Calculated results with some random noise added

- molybdenite (MoS₂) [P6₃/mmc], complex formed by substitutional chlorine on the sulfur site and substitutional carbon on the sulfur site: approximate HSE06 hybrid DFT association energy (positive means attraction) for neutral pair from neutral constituents 0.52 eV
- α-quartz SiO₂ [P3₂21], complex formed by substitutional carbon on the silicon site and substitutional boron on the silicon site: approximate HSE06 hybrid DFT (remark: the host may rearrange around B_Si–C_Si(+1)) association energy (positive means attraction) for Fermi energy at the valence band edge 0.52 eV
- gallium nitride GaN, complex formed by fluorine in an interstitial position and substitutional phosphorus on the nitrogen site: approximate HSE06 hybrid DFT (remark: F_i can rearrange into a lower defect) association energy (positive means attraction) for Fermi energy at the conduction band edge 0.31 eV
- Si, complex formed by a substitutional zinc atom and a substitutional phosphorus atom: approximate HSE06 hybrid DFT association energy (positive means attraction) for Fermi energy at the conduction band edge 1.25 eV
- 4H-SiC [P6₃mc], complex formed by substitutional phosphorus on the silicon site and substitutional chlorine on the carbon site: approximate HSE06 hybrid DFT association energy (positive means attraction) for Cl_C[0] + P_Si[+] -> (Cl_C–P_Si)[+] 1.09 eV
- rutile TiO2 [P42/mnm], Al on Ti's site next to a vacancy of O: approximate HSE06 hybrid DFT (remark: sensitive to the host's soft mode) association energy (positive means attraction) for Al_Ti[−] + V_O[2+] -> (Al_Ti–V_O)[+] 0.27 eV
- C [Fd-3m], Be on C's site next to O on C's site: approximate HSE06 hybrid DFT association energy (positive means attraction) for Be_C[2−] + O_C[0] -> (Be_C–O_C)[2−] 3.28 eV
- monoclinic ZrO2 [P21/c], Y on Zr's site next to interstitial H: approximate HSE06 hybrid DFT association energy (positive means attraction) for Y_Zr[0] + Hᵢ[+] -> (Y_Zr–Hᵢ)[+] 0.32 eV
- gallium arsenide GaAs, gallium–arsenic divacancy: approximate HSE06 hybrid DFT (remark: v_As can rearrange into a lower defect; v_Ga can rearrange into a lower defect) association energy (positive means attraction) for V_As[+] + V_Ga[0] -> (V_As–V_Ga)[+] 1.87 eV
- m-HfO₂, complex formed by substitutional scandium on the hafnium site and substitutional sulfur on the oxygen site: approximate HSE06 hybrid DFT (remark: a level of S_O–Sc_Hf may be missing) association energy (positive means attraction) for S_O[2+] + Sc_Hf[−] -> (S_O–Sc_Hf)[+] 1.21 eV
- diamond-cubic Ge [Fd-3m], Si on Ge's site next to a vacancy of Ge: approximate HSE06 hybrid DFT association energy (positive means attraction) for Fermi energy at the valence band edge 0 eV
- zinc oxide ZnO, complex formed by hydrogen in an interstitial position and substitutional tin on the zinc site: approximate HSE06 hybrid DFT association energy (positive means attraction) for Sn_Zn[+] + Hᵢ[+] + e⁻ -> (Sn_Zn–Hᵢ)[+] 0.91 eV